Machine-learning estimates for real and hypothetical materials (not calculations)

Calculations on Ba5HfSc4Ag2Se14 in Fmm2 with ML-r²SCAN+rVV10 and r²SCAN yield a largest shear d of 12.0 pC/N.

Calculations on hexagonal ordered Ba0.5Sr0.5NiO3 in P-6m2, no. 187 with ML-r²SCAN+U yield a mean sound speed of 3.07 km/s.